formula & space group & case & functional & remark & result \\
\hline
AlLaP2 & I41/amd & (100) face & ML-r2SCAN & - & electron work function 3.91 eV \\
monolayer MoSi2N4 on TaC(100) & - & - & ML-r2SCAN+rVV10 with HSE06 band edges & this method failed a lab check & electron Schottky barrier 0.01 eV \\
BaIn2O4 & P63/mmc & (10-11) surface & ML-r2SCAN & - & specific surface energy 0.97 J m⁻² \\
Ba5SrFe4O12 & Cmmm & evaluated at temperature T = 300 K & ML-r2SCAN+U & - & isotopically pure κ_ph 3.3 W/mK \\
VP on top of Si(110), with segregated W & - & - & ML-r2SCAN & - & interface energy 1.31 J m⁻² \\
junction between β-Ga2O3 and β-AlIn0.25Ga0.75O3 (substrate: β-Al0.25In0.25Ga1.5O3(010)) & - & - & an ML model of a dielectric-dependent hybrid with spin–orbit coupling & this method failed a lab check & ΔE_c (second layer relative to the first layer) 0.62 eV \\
Rb2KRhH6 & Fm-3m & evaluated at temperature T = 300 K & ML-r2SCAN & - & isotopically pure κ_ph 4.1 W/mK \\
monolayer PbI2 on Ir(111) & - & - & ML-r2SCAN+rVV10 & - & W_ad (unrelaxed) 0.45 J m⁻² \\
Pd(100) deposited on SrGa2Te4(110), fit 2 & - & - & ML-r2SCAN+rVV10 with HSE06 band edges & this method failed a lab check & electron Schottky barrier 0.24 eV \\
LiCaVFe2Ag2F14 & P2/m & - & ML-r2SCAN+U & - & shear modulus of elasticity 19.1 GPa \\
MgZn2BeTe4 & I-42m & - & ML-r2SCAN+rVV10 & - & formation enthalpy -0.61 eV/atom \\
CaYNi4 & P3m1 & - & ML-r2SCAN & - & predicted E_g 0.00 eV \\
AgPbPS4 & Pna21 & - & ML-r2SCAN & - & formation enthalpy -0.44 eV/atom \\
amorphous Ge0.34Sb0.25Te0.21Se0.2 & - & - & ML-r2SCAN & a learned potential made the glass & static dielectric constant 31.2 \\
YGe2 & P4/nmm & (101) face & ML-r2SCAN & - & specific surface energy 0.78 J m⁻² \\
ordered W5Ge0.5Si2.5 & I422 & - & ML-r2SCAN & - & room-temperature resistivity 64 micro-ohm cm \\